# Learned estimates of DFT results for materials that may not exist (not simulated directly)

ML-r2SCAN+rVV10 gives amorphous Al18.1La11.5Ta7.4O63 (remark: a learned potential made the glass) a formation energy E_f of -3.39 eV/atom.